All values below are estimates from a machine-learned model of what the named method would give, not calculations or measurements. Some random noise has been added.

Evaluating the interstitial trapping energy (energy before capture minus energy after, neutral charge states throughout) for the complex formed when the Ni_i defect joins the vacancy-centred SeV cluster in Si (Fd-3m) with ML-estimated HSE06 gives 3.5 eV.
When the Cu-on-Ge substitution as a nearest neighbour of the Cl interstitial in germanium is treated with ML-estimated HSE06, the neutral-state binding energy is 1.1 eV.
Applied to the nearest-neighbour pair of one Cu atom in an interstitial position and an interstitial Cr atom in SiGe, ordered as zinc blende (the real alloy is random), ML-estimated HSE06 gives the binding energy (cost of moving the two defects far apart, all species neutral) as 0.8 eV.
ML-estimated HSE06 sequential binding energy (energy with which the preformed neutral cluster holds one further neutral interstitial) for the dopant-decorated vacancy AlV in Ge (Fd-3m) after capturing the Na_i defect: 1.6 eV.
For the capture energy (drop in energy on adding one neutral interstitial to the neutral cluster) of the GeV cluster in Si with one Cl atom in an interstitial position attached, ML-estimated HSE06 yields 3.9 eV.
ML-estimated HSE06 neutral-pair binding energy (positive when the pair is more stable than its separate neutral parts) for one Mn atom in place of a host Si atom and Ta substituting for Si in adjacent positions in the SiGe (F-43m) lattice: about 1.42 eV.
For the nearest-neighbour pair of a single Br atom replacing Si and the F_Si substitutional defect in SiGe (remark: all defects neutral), ML-estimated HSE06 gives the defect-defect binding energy as 2.1 eV.
Within the ML-estimated HSE06 approximation, the interstitial-to-cluster binding energy for Nb at an interstitial site bound to the AlV complex in Si (remark: all defects neutral) takes the value about 2.20 eV.
The ML-estimated HSE06 data give the binding energy (neutral pair relative to its separate neutral parts, positive if bound) for the Ru-on-Ge substitution directly beside Br substituting for Ge in SiGe as 1.7 eV.
Our ML-estimated HSE06 estimate of the binding energy (separated minus paired, all defects neutral) for a defect pair in Ge (Fd-3m) with a substitutional Zr atom next to an extra Al atom between lattice sites is 3.2 eV.
System: a substitutional Al atom immediately neighbouring the F_i defect in silicon (remark: all defects neutral); functional: ML-estimated HSE06; binding energy: about 1.2 eV.
The trapping energy (energy released when the neutral cluster binds one more neutral interstitial) for Mo at an interstitial site held at a cluster of one Sb substituted next to a vacancy in germanium, according to ML-estimated HSE06, is 3.02 eV.
Within ML-estimated HSE06, the binding energy (separated minus paired, all defects neutral) for a complex of N on the Ge sublattice and an interstitial Li atom at nearest-neighbour separation in Ge (Fd-3m) comes to about 1.1 eV.
ML-estimated HSE06 | a monovacancy with one Zn substituted in its first shell in silicon with an extra Zr atom between lattice sites attached (remark: all defects neutral) | binding energy of the added interstitial | 3.16 eV
Within the ML-estimated HSE06 approximation, the pair binding energy (neutral charge states, negative if unbound) for Be at a site normally held by Si next to a single Cu atom replacing Ge in SiGe, ordered as zinc blende (the real alloy is random) takes the value 0.4 eV.
Note on the defect in silicon made by adding the Zn interstitial to a vacant site bordered by two In in substitutional positions: interstitial binding energy (relative to the existing neutral cluster and a distant neutral interstitial, positive if bound) with ML-estimated HSE06 is about 3.12 eV.
With ML-estimated HSE06, the binding energy (separated minus paired, all defects neutral) for the P-on-Ge substitution next to substitutional Fe on the Ge site in SiGe, ordered as zinc blende (the real alloy is random) is 1.39 eV.
ML-estimated HSE06 puts the attachment energy (one extra neutral interstitial joining a neutral cluster, positive if bound) for one vanadium atom in an interstitial position added to a cluster of three Al substituted next to a vacancy in Ge at 3.21 eV.
